Predictions of a model fitted to DFT for possibly hypothetical materials (not simulated directly)

When Tb₂As₄O₉ (space group No. 2) is calculated with ML-hybrid DFT (HSE06) (remark: 4f levels left out), the predicted band gap is 4.53 eV.
We ran ML-hybrid DFT (HSE06) on MgNa₄Rh₂ (space group No. 65) and found that its predicted band gap is 0.00 eV.